Output of a DFT surrogate for real and hypothetical materials (not simulated directly):

## In₀.₁₈₇₅Al₀.₈₁₂₅As₀.₂₅Sb₀.₇₅/Hg₀.₄₃₇₅Cd₀.₅₆₂₅S₀.₆₈₇₅Te₀.₃₁₂₅ heterojunction grown on ZnTe(001)
ML-HSE06 + SOC results
remark: this method failed a lab check
valence band offset ΔE_v (positive if lower in Hg₀.₄₃₇₅Cd₀.₅₆₂₅S₀.₆₈₇₅Te₀.₃₁₂₅): 0.58 eV

## AgNbO3/SrZr0.25Sn0.75O3 on LaScO3(001)
an ML model of a dielectric-dependent hybrid + SOC results
remark: this method failed a lab check
valence band offset ΔE_v (positive if lower in SrZr₀.₂₅Sn₀.₇₅O₃): 1.37 eV